formula; symmetry; method; interband ε2 (0.75 eV)
LaY3Mg6Cr3In4; Amm2; ML-r2SCAN; 40.7
Ir2GaS6; P-31m; ML-r²SCAN+rVV10; 13.0
OsWGa2; I4/mmm; ML-r2SCAN; 33.6
Nb3Ag; Pnma; ML-r2SCAN; 77
Sr5Si6; Cmmm; ML-r2SCAN; 19.6
Zr2Ta5V6Cr6Si5; P3m1; ML-r2SCAN; 54
Zr2Ti3Ru; R-3m; ML-r2SCAN; 54
Sb2CaNi2; P4/mbm; ML-r2SCAN; 33.6